A fitted model's guesses for possibly hypothetical materials (not calculations)

crystal, symmetry, case, method, remark, result
orthorhombic La5V3O7S6, Pmmn, -, ML-rev-vdW-DF2, -, predicted band gap 0.00 eV
Ta2CoB3, P6/mmm, -, ML-r2SCAN, -, plasma frequency 3.19 eV
tetragonal K8CaTe6, I-42m, -, ML-r2SCAN+rVV10, -, formation energy -1.22 eV per atom
monolayer α-In2Se3 (octahedral In down) on WSi2(110), -, -, ML-r2SCAN+rVV10, -, unrelaxed work of separation 1.44 J/m²
orthorhombic BaCuScSeS2, Cmcm, "(011) facet, from the bulk band edges", ML-HSE06, -, ionization potential 5.55 eV
Se0.38Ge0.35In0.27 glass, -, -, ML-r2SCAN+rVV10, a learned potential made the glass, formation energy -0.23 eV/atom
rhombohedral Na7NbO6, R3, -, ML-HSE06, without LO-TO splitting, highest zone-center phonon frequency 679 cm⁻¹
amorphous Ca2P2O7 on GaN, -, -, ML-r2SCAN with hybrid band edges, a learned potential made the glass; this method failed a lab check, electron barrier 3.51 eV
In0.69Al0.16Si0.15O1.58 glass, -, -, ML-r2SCAN+rVV10, a learned potential made the glass, formation energy -2.20 eV/atom
orthorhombic potassium fluoroborate, Pnma, -, ML-r2SCAN, -, electronic permittivity 1.86
S0.44Si0.23Sb0.18Te0.15 glass, -, -, ML-r2SCAN+D3, a learned potential made the glass, formation energy -0.39 eV/atom
"SrSn(001)/AlGaAs2(100) [zincblende (110)] Schottky contact, coincidence cell 3", -, -, ML-r2SCAN+rVV10 with HSE06 band edges, this method failed a lab check, electron barrier 0.96 eV